Approximate values: calculated results with some random noise added.

The approximate hybrid DFT (HSE06) result for the transition level below conduction band (+3/+2) of the Si-C pair (SiAl–CO) in α-Al2O3 (R-3c, rhombohedral) is about 5.95 eV.
For the Sc-Lu pair (ScHf–LuHf) in monoclinic HfO2, approximate hybrid DFT (HSE06) gives the binding energy (positive if they attract) (Lu_Hf(0) + Sc_Hf(0) → Lu_Hf–Sc_Hf(0)) as 0.3 eV.
For the binding energy (positive if they attract) (Be_Ga(-1) + Sc_Ga(0) → Be_Ga–Sc_Ga(-1)) of the Sc-Be pair (ScGa–BeGa) in GaN, approximate DFT (r2SCAN) yields about 0.57 eV.
Going by approximate DFT (r2SCAN), the migration barrier (in all three dimensions) for Ru migration by the interstitial mechanism in ZnO (P63mc, wurtzite, charge +3, unpaired electrons: 1) (remark: The search reached its limit of time before it had tried every likely hop, so a lower path is likelier than usual) should be 1.3 eV.
If you need the hole barrier for WS2(0001) covered by hexagonal Co(0001) (remark: this method failed a lab check: a barrier's change between two metals on one substrate), approximate r²SCAN+rVV10 with HSE06 band edges gives about 0.6 eV.
Evaluating the electron barrier for CsAu(110) covered by TaB2(10-11) (remark: this method failed a lab check: a barrier's change between two metals on one substrate) with approximate r²SCAN+rVV10 with HSE06 band edges gives about 0.76 eV.
Applied to C_i migration in rhombohedral TaLiO3 (+4 charge state) (remark: In r2SCAN a form with the displaced host atom further from the guest, or the host further rearranged, lies up to 0.2 eV below the lowest compact form), approximate DFT (r2SCAN) gives the migration barrier (in all three dimensions) as 1.4 eV.
Modelling a-Al0.8Ga0.2O1.5 on 4H-SiC (remark: a learned potential made the glass) with approximate r²SCAN with hybrid band edges, one finds that the hole barrier is 3.13 eV.
Next is crystalline Ta on an a-ZrO2 substrate, with 4.5 O/nm² at the interface (remark: a learned potential made the glass; doubtful), where approximate r²SCAN with HSE06 band edges puts the hole barrier at 3.94 eV.
Density functional theory with approximate r²SCAN+rVV10 with HSE06 band edges puts the electron barrier for RbHgF3(110) covered by Be(0001) (remark: this method failed a lab check: a barrier's change between two metals on one substrate) at -0.30 eV.
This section concerns Ta migration by the vacancy mechanism in TiN (Fm-3m, rock-salt, on Ti's site, paired with a vacancy of Ti), whose top of the highest hop in which the guest moves in approximate DFT (r2SCAN) is about 4.43 eV.
For a system consisting of a MoSe2/SnSb2Te4 van der Waals heterostructure, the approximate r²SCAN+rVV10 with HSE06 band edges electron barrier from the lower sheet into the upper is 0.83 eV.
The approximate DFT (r2SCAN) number for the transition level above valence band (+3/+2) of interstitial H next to interstitial N in monoclinic HfO2 (P21/c) (remark: H_i–N_i can rearrange into a lower defect) is 0.94 eV.
This section concerns B on Si's site next to N on O's site in Si2N2O (Cmc21), whose binding energy (positive if they attract) (between neutral defects) in approximate hybrid DFT (HSE06) is about 1.65 eV.
Next is Fe_i migration in rhombohedral AlLaO3 (neutral) (remark: At the highest saddle the closed shell isn't the lowest electronic state; If the spin changes on the way, to 2 unpaired electrons, the barrier in r2SCAN could be as low as 1.96 eV; If the spin changes on the way, to 2 unpaired electrons, the barrier in HSE06 could be as low as 1.80 eV), where approximate hybrid DFT (HSE06) puts the migration barrier (in all three dimensions) at 2.3 eV.
